Machine-learning estimates, not calculations

At the ML-HSE06 level, the Bi-vacancy pair (Bi_C–V_C) in 3C-SiC (F-43m, no. 216) (remark: shallow levels aren't counted) shows an ε(+2/+3) − Ev of 0.84 eV.
At the surrogate HSE06 level, the Be-Li pair (Be_Hf–Li_Hf) in HfO2 (Pca21, no. 29) (remark: shallow levels aren't counted) shows an ε(0/+1) − Ev of 0.83 eV.
According to ML-HSE06, the C-Mo pair (C_O–Mo_Ga) in beta-Ga2O3 (C2/m, no. 12) (remark: shallow levels aren't counted) has an ε(0/+1) − Ev of 2.9 eV.
According to estimated HSE06, the P-vacancy pair (P_O–V_Al) in θ-Al2O3 (remark: shallow levels aren't counted) has an ε(-1/0) − Ev of 3.15 eV.
According to estimated HSE06, the C-Li pair (C_O–Li_i) in α-quartz SiO2 (remark: shallow levels aren't counted) has an ε(0/+1) − Ev of 3.28 eV.
At the ML-HSE06 level, the Cu-Mn pair (Cu_i–Mn_i) in Si-I (remark: shallow levels aren't counted) shows an ε(+1/+2) − Ev of 0.52 eV.